Machine-learning estimates, not calculations

* 4H-SiC, nearest-neighbor Niᵢ–Si_C pair: ML-estimated HSE06 E_bind (positive = bound) for EF at midgap 0.56 eV
* o-HfO₂ in No. 29, nearest-neighbor Be_Hf–Ag_Hf pair: ML-estimated HSE06 E_bind (positive = bound) for (Ag_Hf–Be_Hf)⁻⁵ formed from Ag_Hf⁻³ + Be_Hf⁻² -0.44 eV
* wurtzite AlN in No. 186, nearest-neighbor Niᵢ–B_Al pair: estimated HSE06 E_bind (positive = bound) for (B_Al–Niᵢ)⁺² formed from B_Al⁰ + Niᵢ⁺² 1.06 eV
* sapphire (Al₂O₃), nearest-neighbor Fᵢ–Mg_Al pair: surrogate HSE06 E_bind (positive = bound) for neutral pair from neutral constituents 1.11 eV
* α-quartz GeO₂ in No. 152, nearest-neighbor S_O–S_O pair: ML-HSE06 E_bind (positive = bound) for (S_O–S_O)⁺¹ formed from S_O⁰ + S_O⁺¹ 0.87 eV
* wurtzite GaN in P63mc, Ba on Ga's site next to Ca on Ga's site: surrogate HSE06 E_bind (positive = bound) for neutral pair from neutral constituents 0.88 eV
* α-Ge, nearest-neighbor Cuᵢ–Ga_Ge pair: ML-HSE06 E_bind (positive = bound) for (Ga_Ge–Cuᵢ)⁰ formed from Ga_Ge⁻¹ + Cuᵢ⁺¹ 0.41 eV
* rhombohedral perovskite LaAlO₃, nearest-neighbor Mg_Al–C_O pair: estimated HSE06 E_bind (positive = bound) for neutral pair from neutral constituents 2.69 eV